ordered SrPd3Si0.5Ge0.5 [C2/m, monoclinic] by ML-r2SCAN meta-GGA => ε2 at 3 eV excluding the intraband (Drude) term 9.9
Zr4AlC2Bi [P-6m2] by ML-r2SCAN meta-GGA => ε2 at 3 eV excluding the intraband (Drude) term 11.5
ZnZr6N4 [C2/m, monoclinic] by ML-r2SCAN meta-GGA => ε2 at 3 eV excluding the intraband (Drude) term 10.2
ZnTi3Pd4 [Pm, monoclinic] by ML-r2SCAN meta-GGA => ε2 at 3 eV excluding the intraband (Drude) term 15.0
Pd9AuCo2 [P4/mmm, tetragonal] by ML-r2SCAN meta-GGA => ε2 at 3 eV excluding the intraband (Drude) term 10.6
Sc2Au2AlP [P-6m2, hexagonal] by ML-r2SCAN+rVV10 => ε2 at 3 eV excluding the intraband (Drude) term 12.9
ordered Sr0.5Ca0.5Ta0.4Nb0.6I [P-4, tetragonal] by ML-r2SCAN meta-GGA => ε2 at 3 eV excluding the intraband (Drude) term 7.65
Zr2N [I4_1/amd, tetragonal] by ML-r2SCAN meta-GGA => ε2 at 3 eV excluding the intraband (Drude) term 11.3
Y5In6B10Rh15Au4 [P6_3mc, hexagonal] by ML-r2SCAN meta-GGA => ε2 at 3 eV excluding the intraband (Drude) term 13.1
WRh5Pt2 [I4/mmm] by ML-r2SCAN meta-GGA => ε2 at 3 eV excluding the intraband (Drude) term 21.0
SrCaAgS3 [Cmcm] by ML-r2SCAN+rVV10 => ε2 at 3 eV excluding the intraband (Drude) term 0.421
Pt2IrPd [I-4m2, tetragonal] by ML-r2SCAN meta-GGA => ε2 at 3 eV excluding the intraband (Drude) term 13.5
SrCa5Rh6 [Immm, orthorhombic] by ML-r2SCAN meta-GGA => ε2 at 3 eV excluding the intraband (Drude) term 6.60
Ba2CaAu3Sn4 [P-4m2] by ML-r2SCAN meta-GGA => ε2 at 3 eV excluding the intraband (Drude) term 10.6
Ba2Ag3ZnAl4 [P-4m2, tetragonal] by ML-r2SCAN meta-GGA => ε2 at 3 eV excluding the intraband (Drude) term 6.93
TbCuAl [P-62m, hexagonal] by ML-r2SCAN meta-GGA => ε2 at 3 eV excluding the intraband (Drude) term 12.9
Ca2ZrAl4Sn3 [P-4m2, tetragonal] by ML-r2SCAN meta-GGA => ε2 at 3 eV excluding the intraband (Drude) term 19.7
La4WSi3 [I4/mcm, tetragonal] by ML-r2SCAN meta-GGA => ε2 at 3 eV excluding the intraband (Drude) term 14.2
K2AgAu2 [Imm2, orthorhombic] by ML-r2SCAN+rVV10 => ε2 at 3 eV excluding the intraband (Drude) term 5.54
YSc3Ga2 [Pmc2_1, orthorhombic] by ML-r2SCAN meta-GGA => ε2 at 3 eV excluding the intraband (Drude) term 11.7
La3Ge [I4/mmm, tetragonal] by ML-r2SCAN meta-GGA => ε2 at 3 eV excluding the intraband (Drude) term 12.1
ScTa3 [Amm2, orthorhombic] by ML-r2SCAN meta-GGA => ε2 at 3 eV excluding the intraband (Drude) term 13.9
TiRhPd2 [P4/mmm, tetragonal] by ML-r2SCAN meta-GGA => ε2 at 3 eV excluding the intraband (Drude) term 24.5
CaIr2In9 [P6/mmm] by ML-r2SCAN meta-GGA => ε2 at 3 eV excluding the intraband (Drude) term 16.7
ZrCoGe [Pnma, orthorhombic] by ML-r2SCAN meta-GGA => ε2 at 3 eV excluding the intraband (Drude) term 14.9
Sc5Mn2Co2Si8 [P-62m, hexagonal] by ML-r2SCAN meta-GGA => ε2 at 3 eV excluding the intraband (Drude) term 15.6
CuSn4Al2 [R-3m, rhombohedral] by ML-r2SCAN meta-GGA => ε2 at 3 eV excluding the intraband (Drude) term 11.6
YFeIn [P2_1/c, monoclinic] by ML-r2SCAN meta-GGA => ε2 at 3 eV excluding the intraband (Drude) term 11.8
SrAuAlMn2 [I4mm, tetragonal] by ML-r2SCAN meta-GGA => ε2 at 3 eV excluding the intraband (Drude) term 8.2
Cr4Ga2B4W3 [Imm2, orthorhombic] by ML-r2SCAN meta-GGA => ε2 at 3 eV excluding the intraband (Drude) term 18.4
Ag2Mg6Si [P-62m, hexagonal] by ML-r2SCAN meta-GGA => ε2 at 3 eV excluding the intraband (Drude) term 10.0
CaY5ThBiP5 [I4/mmm, tetragonal] by ML-r2SCAN+rVV10 => ε2 at 3 eV excluding the intraband (Drude) term 10.0